Output of a DFT surrogate for real and hypothetical materials (not simulated directly)

ML-r²SCAN+rVV10 run on P6/mmm NdGa2(10-11) on I4/m Ga2Te5(100) (remark: this method failed a lab check) finished: work of separation = 1.12 J/m²
ML-r²SCAN+rVV10 run on cubic Sc4C3(100) covered by cubic LiCl(100) (remark: this method failed a lab check) finished: work of separation = 0.72 J/m²